ML estimates for possibly hypothetical materials (not simulated directly).

Q: What does ML-r2SCAN meta-GGA give for Pd12Rh3V [P1, no. 1]?
A: The estimated Eg^SOC is 0.00 eV.

Task: estimate the ML-r2SCAN meta-GGA result for SnAg2BaCl8 [P2/m, no. 10].
Answer: estimated band gap volume deformation potential 0.90 eV

Task: estimate the ML-r2SCAN meta-GGA result for Ag3GaIn12La4Ba [P3m1, no. 156].
Answer: atomisation energy per atom 3.29 eV atom⁻¹

Task: estimate the ML-r2SCAN meta-GGA result for Ga4CuAl2Sr [R-3m, no. 166].
Answer: imaginary part of the dielectric constant due to interband transitions at 1.25 eV 34.7

Q: What does ML-r²SCAN+rVV10 give for MgK3Hf2Sb2 [R-3m, no. 166]?
A: The formation energy per atom including spin-orbit coupling is -0.28 eV atom⁻¹.

Q: What does ML-PBEsol+U give for ZnCrF5 [P-1, no. 2]?
A: The highest polar LO phonon frequency is 688 cm^-1.

Task: estimate the ML-r²SCAN+rVV10 result for OsCs2BrF5 [I4mm, no. 107].
Answer: effective mass of electrons in the (001) plane 45 m_e

Q: What does ML-r²SCAN+rVV10 shifted to the HSE06 gap give for LiCs2As7 [R3m, no. 160]?
A: The direct absorption coefficient at 589 nm is 1.2 per μm.

Q: What does ML-r2SCAN meta-GGA give for Ga2VTi2 [P4/mbm, no. 127]?
A: The density of states at the Fermi energy is 0.425 per eV per atom.

Q: What does ML-r²SCAN+rVV10 give for AgSrSe [P63/mmc, no. 194]?
A: The ZPE is 18.9 meV/atom.

Q: What does ML-HSE06 hybrid DFT give for MnPb5Ge2O11 [Cmcm, no. 63]?
A: The estimated Eg^SOC is 2.74 eV.

Q: What does ML-r2SCAN meta-GGA give for Ru2Mo14VTaPu [P63/mmc, no. 194]?
A: The estimated Eg^SOC is 0.00 eV.

Q: What does ML-PBE0, of the electrons alone, at long wavelengths give for La2Ba2O5 [Pbam, no. 55]?
A: The index of refraction is 1.93.

Task: estimate the ML-r2SCAN meta-GGA result for RaBa7Si16N16O16 [P1, no. 1].
Answer: estimated direct-gap volume deformation potential aV -3.72 eV

Q: What does ML-r2SCAN meta-GGA give for TaTiFe8GeC2 [P1]?
A: The DOS at EF is 0.494 per eV per atom.

Task: estimate the ML-r²SCAN+rVV10, against HSE06's band edges result for the barium interstitial in Be2Cu3B3Te8 [P2221, no. 17].
Answer: energy separation between the deepest defect level and the nearest band edge 0.56 eV

Q: What does ML-HSE06 hybrid DFT give for Al4Mg9Ca3N12 [Pnn2, no. 34]?
A: The estimated minimum direct band gap with spin-orbit coupling is 3.28 eV.

Task: estimate the ML-r²SCAN+rVV10 result for La3Mg2Bi6 [C2/m].
Answer: ρ_calc 8.19 g/cm³

Task: estimate the ML-r2SCAN meta-GGA result for Fe-microcline (FeKSi3O8).
Answer: electronic band gap at the r2SCAN level without SOC 3.13 eV

Task: estimate the ML-r2SCAN meta-GGA result for Sn4NiCoYF [Amm2, no. 38].
Answer: largest sphere-integrated spin magnetic moment 0.48 μB

Task: estimate the ML-r²SCAN+rVV10 shifted to the HSE06 gap result for Te2I3Br3 [P-62m, no. 189].
Answer: zero-frequency electronic birefringence Δn(0) 0.81

Task: estimate the ML-r²SCAN+rVV10 result for ZnSi2Te2AsP [C2/m, no. 12].
Answer: energy separation to the next conduction band 0.53 eV

Task: estimate the ML-r2SCAN meta-GGA result for HfGeAs [P-31m].
Answer: reflectance at a wavelength of 450 nm 48.2 %

Q: What does ML-r²SCAN+U give for Ga2Al3Nd3La2Se6O9 [P1, no. 1]?
A: The shear-wave speed cs is 2.88 km s⁻¹.